Estimates, from a fitted model

Columns: ML-estimated formation enthalpy per atom [eV/atom]; ML-estimated characteristic Debye temperature [K]; ML-estimated average atomic volume [Å^3]; ML-estimated thermal conductivity [W/mK]
BaCaZn₂Si₂ -0.45, 320, 24.1, 2.73
L12 Cu₃Zn -0.09, 321, 12.28, 213
LaO₂ -3.27, 412, 14.99, 6.0
Cl₄Na₂Zn -1.85, 238, 24.0, 1.19
LuNi -0.44, 231, 18.71, 36.0
NdLuO3 -3.83, 401, 14.19, 2.43
MnB₅P -0.39, 975, 8.76, 29.5
AlCl₄Rb -2.09, 166, 30.5, 0.77